Surrogate-model predictions

At the ML-HSE06 level, an interstitial O atom with the Nb-on-In substitution as its nearest neighbour in InGaZnO4 in P2/m (an ordered alloy) shows a fixed-charge binding energy for Nb_In(+2) + O_i(0) → Nb_In–O_i(+2) of 0.26 eV.
According to ML-predicted HSE06, a pair made of Fe replacing Ti and a vanadium interstitial defect in anatase titanium(IV) oxide in I41/amd has a pairing energy for Fe_Ti^-1 + vanadium_i^+1 → (Fe_Ti-vanadium_i)^0 (> 0 is attractive) of 0.54 eV.
According to ML-estimated HSE06, a nearest-neighbor pair of interstitial nitrogen and a F_i interstitial in C in Fd-3m has a binding energy with pair and constituents neutral of 4.14 eV.
At the estimated HSE06 level, the first-neighbour pair formed by the H interstitial and Ba substituting for Al in w-AlN shows a complex binding energy, Ba_Al(-1) + H_i(-1) → Ba_Al–H_i(-2) of -0.18 eV.
According to ML-estimated HSE06, P on La's site next to a vacancy of Al in rhombohedral LaAlO3 has a binding energy of the neutral pair of 5.43 eV.
At the ML-HSE06 level, Li on the Ga sublattice as a nearest neighbour of the La_Ga substitutional defect in β-Ga2O3 shows a neutral complex dissociation energy of 1.09 eV.
At the estimated HSE06 level, carbon on the silicon site paired with an extra, interstitial copper atom in 4H-SiC in P63mc shows a binding energy (positive if they attract) (between neutral defects) of 1.55 eV.
At the ML-predicted HSE06 hybrid DFT level, interstitial Fe next to interstitial vanadium (V, which isn't a vacancy) in zinc-blende AlAs in F-43m shows a binding energy of the complex ((Fe<sub>i</sub>-vanadium<sub>i</sub>)<sup>0</sup> from Fe<sub>i</sub><sup>0</sup> + vanadium<sub>i</sub><sup>0</sup>, positive = bound) of 0.57 eV.
According to surrogate HSE06, the Ge_Si-Mg_Si pair in c-Si has a complex binding energy for total charge +1 of 0.29 eV.
According to estimated HSE06, a complex of beryllium at a silicon site and germanium in place of one silicon atom in β-Si3N4 has a neutral-state association energy of 0.15 eV.
According to surrogate HSE06, a complex of a Sc_Hf substitution and Te replacing an O atom in HfZrO4 in Pc (an ordered alloy) has a Fermi-level-dependent binding energy at the host's own trapped hole's level of 1.85 eV.
According to ML-predicted HSE06, beryllium replacing a boron atom next to molybdenum replacing a boron atom in cubic BN has a binding energy (positive if they attract) (Be_B(-1) + Mo_B(0) → Be_B–Mo_B(-1)) of 0.28 eV.
According to surrogate HSE06, the C_Mg substitutional defect with Br substituting for O as its nearest neighbour in B1 MgO has a pair binding energy (Br_O(-1) + C_Mg(-3) → Br_O–C_Mg(-4)) of 4.25 eV.
According to surrogate HSE06, a complex of a Hf_Ga substitution and an Y atom occupying a Ga site in wurtzite GaN in P63mc has a binding energy, neutral complex from neutral partners of 0.07 eV.
At the surrogate HSE06 level, the C_O-Sb_Zr complex in monoclinic ZrO2 shows a complex binding energy, C_O(-2) + Sb_Zr(-1) → C_O–Sb_Zr(-3) of -0.2 eV.
At the ML-estimated HSE06 level, Li on Be's site next to Ta on Be's site in wurtzite BeO shows a charge-conserving binding energy for Li_Be(-1) + Ta_Be(+3) → Li_Be–Ta_Be(+2) of 1.8 eV.
At the ML-HSE06 level, the nearest-neighbour configuration of a vacant O site and the Zr_Sn substitutional defect in cassiterite (SnO2) shows a pair binding energy (Zr_Sn(0) + v_O(0) → Zr_Sn–v_O(0)) of -0.25 eV.
According to ML-predicted HSE06, Y on Zn's site next to a vacancy of S in zinc-blende ZnS in F-43m has a fixed-charge binding energy for Y_Zn(+1) + v_S(0) → Y_Zn–v_S(+1) of 0.83 eV.
According to ML-predicted HSE06, Sn substituting for Si beside Br replacing an O atom in alpha-quartz SiO2 in P3221 has a binding energy when E_F lies at the conduction band's bottom of 0.25 eV.
According to surrogate HSE06, the Ni_Ga-Sc_Ga complex in zinc-blende GaP has a binding energy, neutral complex from neutral partners of 0.04 eV.
According to ML-predicted HSE06, a nearest-neighbor pair of Nb replacing a Mo atom and substitutional F on the S sublattice in bulk 2H-MoS2 has an energy gain upon F_S(0) + Nb_Mo(-1) → F_S–Nb_Mo(-1) of 0.27 eV.
According to estimated HSE06, the Sc_Hf-Si_O pair in monoclinic HfO2 has a binding energy of the pair in charge state -1 of 0.39 eV.
According to ML-estimated HSE06, K substituting for Sn immediately neighbouring a single Mg atom replacing Sn in α-SnO has a binding energy with the Fermi level at the valence band's top of 0.41 eV.
According to ML-HSE06, an extra, interstitial N atom beside Ni replacing a Ge atom in tetragonal GeO2 has a neutral-state association energy of 2.6 eV.
According to estimated HSE06, a defect pair of the vanadium interstitial and an arsenic-on-yttrium substitution in cubic yttria in Ia3̄, no. 206 has a binding energy of the complex (As_Y⁰ + vanadiumᵢ⁺² -> (As_Y–vanadiumᵢ)⁺², positive = bound) of 1.27 eV.
According to ML-estimated HSE06, a complex of a Mo_W substitution and Si replacing a Se atom in bulk 2H-WSe2 has a binding energy (positive if they attract) (between neutral defects) of 0 eV.
At the surrogate HSE06 level, a complex of the Te-on-Ge substitution and C at an interstitial site at nearest-neighbour separation in germanium shows a pair binding energy for a Fermi level at the valence band's top of 0.29 eV.
At the estimated HSE06 level, a nearest-neighbor pair of interstitial H and a Cl interstitial in C-type Sc2O3 shows a fixed-charge binding energy (q = 0) of 0.99 eV.
According to ML-HSE06, the nearest-neighbour configuration of one Zn atom in place of a host Ga atom and one K atom in place of a host Ga atom in zinc-blende GaAs in F-43m has a binding energy with the Fermi level at mid-gap of -0.2 eV.
According to ML-predicted HSE06, the 1NN complex of the Sc-on-In substitution with Si occupying one In site in ZB InP has an equilibrium binding energy at the conduction band's bottom of -0.01 eV.
According to ML-HSE06, a complex of one Te atom in place of a host As atom and W substituting for B at nearest-neighbour separation in cubic BAs has a binding energy associated with Te_As(+1) + W_B(0) + e⁻ → Te_As–W_B(0) of 0.68 eV.
At the ML-HSE06 level, In substituting for Cd next to substitutional Se on the Te sublattice in zinc-blende CdTe shows a binding energy associated with In_Cd(+1) + Se_Te(0) → In_Cd–Se_Te(+1) of 0.09 eV.